Estimates only: a machine-learned model predicted what each named method would give, and no value below is a calculation or measurement. Some random noise has been added.

The ML-r2SCAN value of the minimum segregation energy (interface minus semiconductor interior, at the most favourable site) for one Al atom in place of a host Si atom at the buried interface of HfOs (relaxed from COD 1523505)-covered Si(110) (remark: an idealized interface) is -0.9 eV.
If you need the segregation energy per atom (most stable interface position minus a position inside the semiconductor) for an interface between amorphous Sc0.9Al0.1O1.5 and Si(001) containing one Be atom in place of a host Si atom (remark: an idealized interface; a learned potential made the glass), ML-r2SCAN gives -0.7 eV.
ML-r2SCAN predicts the segregation energy (minimum dopant energy over interface sites minus its energy within the semiconductor) for an extra B atom between lattice sites at the interface of Si(110) with an overlayer of PtGe2 (remark: an idealized interface) to be -3.85 eV.
The segregation energy (minimum dopant energy over interface sites minus its energy within the semiconductor) that ML-r2SCAN assigns to the Pd2Ge/Si(111) heterointerface hosting an extra Ta atom between lattice sites (remark: an idealized interface) is -1.8 eV.
For one B atom in an interstitial position placed at the VGe2-on-Si(111) interface (remark: an idealized interface), the dopant segregation energy (positive if the dopant prefers the semiconductor interior to every interface site) at the ML-r2SCAN level of theory is about -3.94 eV.
Question: For an interstitial Mo atom at the interface of Ti5Ge3 on SiGe(110) (remark: an idealized interface), what is the dopant segregation energy (positive if the dopant prefers the semiconductor interior to every interface site) in ML-r2SCAN? Answer: -1.6 eV.
The entry for the Ti interstitial at the buried interface of amorphous Al0.6Hf0.4O1.7-covered SiGe(001) (remark: an idealized interface; a learned potential made the glass) records the ML-r2SCAN segregation energy (minimum dopant energy over interface sites minus its energy within the semiconductor) as -2.16 eV.
System: a single S interstitial at the buried interface of amorphous Dy0.9Si0.1O1.55-covered SiGe(001) (remark: an idealized interface; a learned potential made the glass); functional: ML-r2SCAN; segregation energy: -2.4 eV.
Evaluating the interfacial dopant segregation energy for an interstitial Hf atom at the buried interface of La5Si3-covered Si(001) (remark: an idealized interface) with ML-r2SCAN gives -1.62 eV.
If ML-r2SCAN is used for the amorphous La0.9Ga0.1O1.5/SiGe(001) heterointerface hosting interstitial Ta (remark: an idealized interface; a learned potential made the glass), the resulting minimum segregation energy (interface minus semiconductor interior, at the most favourable site) is -3.81 eV.
The ML-r2SCAN segregation energy for one Bi atom in place of a host Si atom in the interfacial region of TiPt3/Si(001) (remark: an idealized interface) is -0.7 eV.
According to ML-r2SCAN, the interface segregation energy (lowest-energy interface site minus semiconductor bulk site) for a single Co interstitial at the Mo3P/Si(111) interface (remark: an idealized interface) equals about -1.85 eV.
The ML-r2SCAN functional places the bulk-to-interface transfer energy (dopant energy at the best interface site minus that in the semiconductor) for Zn at an interstitial site located at the SiGe(110)/Gd3Si5 boundary (remark: an idealized interface) at -2.84 eV.
According to ML-r2SCAN, the interface segregation energy (lowest-energy interface site minus semiconductor bulk site) for the In (body-centred tetragonal)/Si(111) heterointerface hosting the Se-on-Si substitution (remark: an idealized interface) equals -1.78 eV.
